Surrogate-model predictions

| crystal | symmetry | case | theory | remark | result |
|---|---|---|---|---|---|
| monoclinic HfO2 | - | defect pair of a rhenium substitutional on hafnium and a hafnium-site vacancy (ReHf–VHf) | ML-hybrid DFT (HSE06) | shallow levels aren't counted | trap level Et − Ev (1-/2-) 2.98 eV |
| β-Si3N4 | - | defect pair of a barium substitutional on silicon and a carbon substitutional on silicon (BaSi–CSi) | ML-predicted hybrid DFT (HSE06) | - | complex binding energy for Fermi energy at the conduction band edge (positive if bound) -0.66 eV |
| wurtzite AlN | P63mc | Y on Al's site next to interstitial Co | surrogate hybrid DFT (HSE06) | - | complex binding energy for Y_Al⁰ + Co_i²⁺ ⇌ (Y_Al-Co_i)²⁺ (positive if bound) 0.27 eV |
| rutile GeO2 | - | defect pair of a hydrogen interstitial defect and a nickel interstitial defect (H_i–Ni_i) | surrogate hybrid DFT (HSE06) | - | complex binding energy for H_i¹⁺ + Ni_i⁰ ⇌ (H_i-Ni_i)¹⁺ (positive if bound) 0.43 eV |
| Si2N2O | Cmc2_1, orthorhombic | defect pair of antisite oxygen on the silicon sublattice and an oxygen-site vacancy (OSi–VO) | estimated hybrid DFT (HSE06) | - | complex binding energy for O_Si¹⁺ + V_O¹⁺ ⇌ (O_Si-V_O)²⁺ (positive if bound) 2.99 eV |
| h-BN | P63/mmc | Br on N's site next to a vacancy of B | ML-hybrid DFT (HSE06) | shallow levels aren't counted | trap level Et − Ev (2+/1+) 0.06 eV |
| α-quartz SiO2 | P3_221, trigonal | defect pair of a calcium substitutional on silicon and an oxygen-site vacancy (CaSi–VO) | ML-estimated hybrid DFT (HSE06) | shallow levels aren't counted | trap level Et − Ev (0/1-) 4.68 eV |
| rhombohedral LaAlO3 | - | defect pair of a gallium substitutional on lanthanum and a scandium substitutional on lanthanum (GaLa–ScLa) | surrogate hybrid DFT (HSE06) | - | complex binding energy for Ga_La²⁻ + Sc_La⁰ ⇌ (Ga_La-Sc_La)²⁻ (positive if bound) 0.14 eV |